Surrogate-model predictions

hexagonal MoN(11-20) covered by hexagonal Pt2B(10-10)
functional: ML-predicted r2SCAN+rVV10
work of separation: 3.82 J/m²

orthorhombic ZrSi2(021) covered by cubic TbZn(100)
functional: ML-predicted r2SCAN+rVV10
work of separation: 2.87 J/m²

Ni(111) on Mo-ended SrMoO3(001) (cubic perovskite structure)
functional: ML-predicted r2SCAN+rVV10
remark: this method has passed no lab check, and failed one on pairs that react
work of separation: 2.48 J/m²

cubic BAs(110) covered by orthorhombic Cs2P3(001)
functional: ML-predicted r2SCAN+rVV10
work of separation: 0.3 J/m²

trigonal Co2AlSi2(11-20) covered by rhombohedral Ni3C(10-14)
functional: ML-predicted r2SCAN+rVV10
work of separation: 4.1 J/m²

cubic Ca(100) covered by rhombohedral Ti8C5(01-12)
functional: ML-predicted r2SCAN+rVV10
work of separation: 1.42 J/m²

cubic ScAs(100) covered by tetragonal Ta2B(001)
functional: ML-predicted r2SCAN+rVV10
work of separation: 2.49 J/m²

tetragonal ZrO2(001) covered by orthorhombic BaAg2(011)
functional: ML-predicted r2SCAN+rVV10
remark: this method failed a lab check: work of separation
work of separation: 0.85 J/m²

orthorhombic RuAl2(111) covered by tetragonal Co2B(110)
functional: ML-predicted r2SCAN+rVV10
remark: this method failed a lab check: work of separation
work of separation: 4.11 J/m²

cubic ZnSe(100) covered by hexagonal Re(0001)
functional: ML-predicted r2SCAN+rVV10
remark: this method failed a lab check: work of separation
work of separation: 2.02 J/m²

rhombohedral B6P(0001) covered by cubic Na(111)
functional: ML-predicted r2SCAN+rVV10
remark: this method failed a lab check: work of separation
work of separation: 1.5 J/m²

C2/m Nb2Se(001) on Pm-3m TmAu(110)
functional: ML-predicted r2SCAN+rVV10
work of separation: 1.82 J/m²

cubic Y2Ti2O7(110) covered by tetragonal HfO2(100)
functional: ML-predicted r2SCAN+rVV10
work of separation: 1.96 J/m²

Pb(111)/BaO(110)
functional: ML-predicted r2SCAN+rVV10
remark: this method failed a lab check: a work of adhesion's change between two substrates
work of separation: 0.84 J/m²

monoclinic MgWO4(110) covered by cubic RbH(110)
functional: ML-predicted r2SCAN+rVV10
work of separation: 0.85 J/m²

cubic YSb(100) covered by cubic ScPd3(100)
functional: ML-predicted r2SCAN+rVV10
work of separation: 2.34 J/m²

P63/mmc Ru2B3(10-12) on Fm-3m Ca(100)
functional: ML-predicted r2SCAN+rVV10
work of separation: 2.79 J/m²

cubic FeCo(110) covered by monoclinic Pt5Se4(001)
functional: ML-predicted r2SCAN+rVV10
work of separation: 2.41 J/m²

monoclinic TaAs2(10-1) covered by rhombohedral PtTe(0001)
functional: ML-predicted r2SCAN+rVV10
work of separation: 0.54 J/m²

tetragonal NdSF(001) covered by cubic GaAs(110)
functional: ML-predicted r2SCAN+rVV10
work of separation: 0.64 J/m²

hexagonal BeO(0001)A covered by orthorhombic PdF4(010)
functional: ML-predicted r2SCAN+rVV10
work of separation: 2.89 J/m²

cubic K2O(111) covered by hexagonal LaGa2(10-11)
functional: ML-predicted r2SCAN+rVV10
remark: this method failed a lab check: work of separation
work of separation: 0.89 J/m²

Pnma Co2Si(100) on Cmcm CaSO4(010)
functional: ML-predicted r2SCAN+rVV10
remark: this method failed a lab check: work of separation
work of separation: 0.73 J/m²

Pnma CaZrO3(010) on F-43m AlAs(100)
functional: ML-predicted r2SCAN+rVV10
work of separation: 1.84 J/m²